Estimates, from a fitted model

Columns: ML-estimated average atomic volume [Å³ per atom]; ML-estimated thermal conductivity [W/(m K)]
Ta$_{0.494}$Ti$_{0.1}$Au$_{0.4}$Nb$_{0.0055}$W$_{0.0005}$C$_{0.96}$ (No. 225), 12.17, 11.6
K3NbF6, 17.33, 1.40
Sc$_{0.97}$Y$_{0.03}$B$_{2}$, 10.17, 74
Rb$_{3}$Na$_{2}$LiTeO$_{6}$, 16.13, 0.93
CoB2Pd3, 11.16, 19.9
BeGd, 20.4, 16.6
GdZnMoH$_{3}$O$_{7}$, 11.59, 1.40
Zn$_{3}$Re (No. 139), 14.29, 25.7